Estimated by a model fitted to DFT

the Ti(10-11) [P63/mmc]/TiIr3(111) [Pm-3m] interface was studied in ML-predicted r2SCAN+rVV10, where its work of separation equals 5.59 J/m². P63/mmc Ti3Al(0001) on P-3m1 PtSe2(0001) was studied in ML-predicted r2SCAN+rVV10, where its work of separation equals 2.02 J/m².